Surrogate-model predictions

crystal, symmetry, system, method, remark, result
α-Al2O3, R-3c, 1NN complex of C on the Al sublattice with the Te_O substitutional defect, ML-predicted HSE06, shallow levels aren't counted, transition level above valence band (+5/+3) 0.46 eV
4H-SiC, -, P_C substitution paired with Sn at a Si site, estimated HSE06, -, fixed-charge binding energy for P_C(+1) + Sn_Si(0) → P_C–Sn_Si(+1) -0.24 eV